According to ML-r2SCAN meta-GGA, Fe63Bi21Au16 amorphous alloy (remark: a learned potential made the glass) has a formation energy E_f of 0.18 eV atom⁻¹. At the ML-r2SCAN meta-GGA level, HoSbO4 (P213) shows a shear modulus μ of 54 GPa. According to ML-HSE06 hybrid DFT, Co3(BO3)2 (Pnnm) has an electronic dielectric constant of 3.50. At the ML-r2SCAN+rVV10 level, monoclinic Ag3Cu2NaTe4O12 (C2/m, no. 12) shows an estimated band-gap energy of 1.25 eV. According to ML-r2SCAN+rVV10, Ga2AsP (112) [zincblende (110)] covered by Nb2B3 (010) (remark: this method failed a lab check) has an interfacial work of separation of 2.89 J m-2. At the ML-r2SCAN meta-GGA level, amorphous Lu79Al21 (remark: a learned potential made the glass; the modulus is about 15% above a fully relaxed glass's) shows a Young's modulus of elasticity of 60 GPa. At the ML-r2SCAN+rVV10 level, Im-3m W(110) on R-3c CaCO3(10-14) (remark: this method failed a lab check) shows an interfacial work of separation of 0.93 J m-2. At the ML-r2SCAN with hybrid band edges level, the 4H-SiC/a-Zn0.9In0.1O1.05 interface (remark: a learned potential made the glass; this method failed a lab check) shows a conduction band discontinuity (insulator minus the semiconductor) of -1.85 eV. At the ML-r2SCAN meta-GGA level, the (1 1 1) facet of orthorhombic PdScHo (Pnma, no. 62) shows an E_vac − E_F of 3.10 eV. At the ML-DFT (PBEsol) level, the (01-11) surface of Fe2Au3CuTa6 (P-3m1) shows an E_vac − E_F of 4.31 eV. According to ML-r2SCAN+rVV10, a-Te0.61B0.22Al0.17O0.65N0.77 (remark: a learned potential made the glass) has a density (d) of 4.53 g/cm^3. At the ML-r2SCAN+rVV10 level, the (1 3 1) facet of orthorhombic Al2Ba3Ge3 (Cmcm, no. 63) shows a γ_surf of 0.67 J m-2.